Surrogate-model predictions

compound, symmetry, case, theory, remark, result
bixbyite In2O3, Ia-3, Mo_In-Ti_In complex, ML-predicted HSE06, shallow levels aren't counted, depth of the +3/+2 level below the CBM 0.53 eV
AlN, P63mc, "interstitial titanium diffusion, wurtzite, charge +3", surrogate HSE06, -, migration enthalpy 2.05 eV
4H-SiC, -, "P in place of one C atom next to an extra, interstitial Cu atom", surrogate HSE06, shallow levels aren't counted, (+2/0) level measured from the valence band maximum 2.13 eV
2H-MoS2, -, Zr substituting for Mo and Mg at a site normally held by Mo side by side, ML-HSE06, -, defect-pair binding energy for Mg_Mo(0) + Zr_Mo(-2) + h⁺ → Mg_Mo–Zr_Mo(-1) 0.92 eV
BAs, -, "interstitially diffusing Mo carrying total charge +1, zinc-blende", ML-predicted HSE06, -, activation energy for migration 2.66 eV
silicon, -, nearest-neighbour configuration of a single Zn atom replacing Si and interstitial Mn, estimated HSE06, -, defect-pair binding energy for Zn_Si(-1) + Mn_i(+2) → Zn_Si–Mn_i(+1) 2.03 eV
zinc-blende ZnSe, -, -1 state of Ga on interstitial sites, surrogate r2SCAN, -, migration barrier 0.91 eV
polar orthorhombic HfO2, -, V_Hf-V_Hf pair, surrogate HSE06, -, "binding energy, neutral complex from neutral partners 1.51 eV"